A machine-learned model estimated all of the following values to approximate the stated functional; they are not calculations or measurements. Some random noise has been added.

With exchange and correlation described by surrogate HSE06, the complex binding energy for neutral pair from neutral constituents (energy cost of separating the pair) for a Ba-on-Ge substitution neighboring a S-on-Ge substitution in zinc blende SiGe (an ordered alloy) is 2.7 eV.
According to surrogate r2SCAN, the energy of segregation (dopant at the optimal interface site minus dopant in the semiconductor) for Al on a host lattice site at the interface between Mo₃Si (A15) and SiGe(110) (remark: an idealized interface) equals -1.11 eV.
Method: surrogate r2SCAN; property: segregation energy (best interface site versus semiconductor bulk, negative values favour pile-up); structure: interstitial S sitting between the Be₅Au film and the Si(100) surface (remark: an idealized interface); value: about -3.15 eV.
When the H(O)–As(O) center in InGaZnO₄ (P2/m, ordered alloy structure) is treated with surrogate HSE06, the complex binding energy (isolated defects minus complex) for neutral pair from neutral constituents is about 0.5 eV.
Q: What is the surrogate r2SCAN segregation energy for the P-on-Ge substitution at the interface between TaC and Ge(100) (remark: an idealized interface)? A: -1.3 eV.
The binding energy of the added interstitial that surrogate HSE06 assigns to the dopant-decorated vacancy AsV in diamond cubic Si (Fd-3m) after capturing a single Nb interstitial (remark: all defects neutral) is 2.75 eV.
